Surrogate-model predictions

ML-estimated r2SCAN gives interstitial Te (Teᵢ) diffusion in bixbyite In₂O₃ (space group Ia-3, no. 206) (q = +6) a migration barrier of 2.18 eV.